These calculated values have been blurred a little, so none is exact

At the approximate HSE level, an Al–N defect pair (Al(Zr)–N(O)) in monoclinic ZrO2 (P21/c, no. 14) shows an association energy for Fermi energy at the conduction band edge (energy released on pairing) of 0.2 eV.
At the approximate HSE level, a C–Cu defect pair (C(O)–Cu(i)) in α-Al2O3 (remark: C_O–Cu_i(+4) may not be converged; the host may rearrange around C_O–Cu_i(+3); a level of C_O–Cu_i may be missing) shows a transition level ε(4+/3+) measured down from the CBM of 6.1 eV.
At the approximate HSE level, a Ca–vacancy defect pair (Ca(Ga)–Vac(N)) in wurtzite GaN (P63mc, no. 186) shows an association energy for Fermi energy at the conduction band edge (energy released on pairing) of 1.39 eV.
According to approximate HSE, a P–Y defect pair (P(Si)–Y(Zr)) in zircon (ZrSiO4) has an association energy for neutral pair from neutral constituents (energy released on pairing) of 6.04 eV.
According to approximate r²SCAN, Mg migration by the vacancy mechanism in GaSb (F-43m) (zinc-blende, on Ga's site, paired with a vacancy of Ga, charge -4) (remark: The guest and the vacancy have formal charges of one sign, so they may repel, and be kept together only by the definition; In r2SCAN a form with the empty site further from the guest, or the host further rearranged, lies up to 0.1 eV below the lowest compact form; The r2SCAN search in 128 sites also met a path whose top is at only about 1.6 eV) has a migration barrier for 3D percolation of 1.75 eV.
At the approximate HSE level, an In–Mg defect pair (In(Ga)–Mg(Ga)) in zinc-blende GaAs (F-43m, no. 216) shows an association energy for Fermi energy at mid-gap (energy released on pairing) of 0.09 eV.
At the approximate HSE level, a F–vacancy defect pair (F(O)–Vac(Hf)) in ordered Hf0.5Zr0.5O2 (Pc, no. 7) (an ordered alloy) (remark: F_O–v_Hf can rearrange into a lower defect; v_Hf can rearrange into a lower defect) shows an association energy for Fermi energy at mid-gap (energy released on pairing) of 1.38 eV.
According to approximate HSE, an In–Sb defect pair (In(Ge)–Sb(Ge)) in α-Ge has an association energy for (In(Ge)–Sb(Ge))[0] from In(Ge)[−] + Sb(Ge)[+] (energy released on pairing) of 0.36 eV.
According to approximate HSE, a Te–vacancy defect pair (Te(P)–Vac(P)) in zinc-blende GaP (F-43m, no. 216) (remark: Te_P–v_P can rearrange into a lower defect; v_P can rearrange into a lower defect) has an association energy for (Te(P)–Vac(P))[0] from Te(P)[+] + Vac(P)[−] (energy released on pairing) of 1.25 eV.
According to approximate HSE, Hf on Al's site next to Si on Al's site in wurtzite AlN (P63mc) has an association energy for (Hf(Al)–Si(Al))[0] from Hf(Al)[−] + Si(Al)[+] (energy released on pairing) of 0.97 eV.
At the approximate HSE level, an Y–vacancy defect pair (Y(Ca)–Vac(Ca)) in CaF2 (Fm-3m, no. 225) (remark: the host may rearrange around v_Ca(0)) shows an association energy for neutral pair from neutral constituents (energy released on pairing) of 7.7 eV.
At the approximate HSE level, a N–vacancy defect pair (N(O)–Vac(O)) in rhombohedral LaAlO3 (R-3c, no. 167) shows an association energy for (N(O)–Vac(O))[3+] from N(O)[+] + Vac(O)[2+] (energy released on pairing) of 0.58 eV.
At the approximate HSE level, a Ge–Ge defect pair (Ge(Y)–Ge(Y)) in cubic Y2O3 (Ia-3, no. 206) (remark: some electrons of Ge_Y–Ge_Y(-4) may be the host's own; the host may rearrange around Ge_Y–Ge_Y(-4); some electrons of Ge_Y(-3) may be the host's own) shows an association energy for Fermi energy at the conduction band edge (energy released on pairing) of -0.51 eV.
According to approximate HSE, interstitial O next to interstitial O in beta-Ga2O3 (C2/m) (remark: O_i–O_i(-4) may not be converged) has a transition level ε(2−/4−) measured from the VBM of 3.65 eV.
According to approximate HSE, Al on Si's site next to interstitial C in 4H-SiC (P63mc) has a transition level ε(0/−) measured from the VBM of 2.11 eV.
According to approximate HSE, a C–Nb defect pair (C(S)–Nb(W)) in tungstenite (WS2) (P63/mmc, no. 194) has an association energy for (C(S)–Nb(W))[2−] from C(S)[−] + Nb(W)[−] (energy released on pairing) of -0.58 eV.
According to approximate HSE, a Mg–vacancy defect pair (Mg(Hf)–Vac(O)) in m-HfO2 has an association energy for Fermi energy at the conduction band edge (energy released on pairing) of -0.43 eV.
According to approximate r²SCAN, Vac(Ta)-mediated In(Ta) diffusion in rock-salt TaC has a migration barrier for 3D percolation of 5.78 eV.
According to approximate HSE, a C–vacancy defect pair (C(Si)–Vac(Si)) in diamond cubic Si has an association energy for (C(Si)–Vac(Si))[−] from C(Si)[0] + Vac(Si)[−] (energy released on pairing) of 0.12 eV.
According to approximate HSE, a Mg–O defect pair (Mg(Si)–O(i)) in β-Si3N4 (remark: Mg_Si–O_i can rearrange into a lower defect; the host may rearrange around O_i(-2)) has an association energy for Fermi energy at mid-gap (energy released on pairing) of -0.09 eV.
At the approximate HSE level, a N–Y defect pair (N(O)–Y(Hf)) in HfSiO4 (I41/amd, no. 141) (remark: N_O–Y_Hf(+4) may not be converged; the host may rearrange around N_O–Y_Hf(+4); N_O(+5) may not be converged; the host may rearrange around N_O(+5)) shows an association energy for (N(O)–Y(Hf))[4+] from N(O)[5+] + Y(Hf)[−] (energy released on pairing) of 2.22 eV.
At the approximate HSE level, a Hf–Sn defect pair (Hf(Si)–Sn(Si)) in α-quartz SiO2 (P3221, no. 154) shows an association energy for (Hf(Si)–Sn(Si))[0] from Hf(Si)[0] + Sn(Si)[0] (energy released on pairing) of -0.02 eV.
At the approximate HSE level, a P–H defect pair (P(Si)–H(i)) in Si2N2O (Cmc21, no. 36) (remark: P_Si–H_i(+2) is lower with its parts further apart) shows a transition level ε(2+/0) measured from the VBM of 2.52 eV.
According to approximate r²SCAN, Vac(O)-mediated Cl(O) diffusion in wurtzite BeO (singly positive) (remark: At the highest saddle the closed shell isn't the lowest electronic state) has an energy barrier for migration within the (0 0 1) plane of 5.32 eV.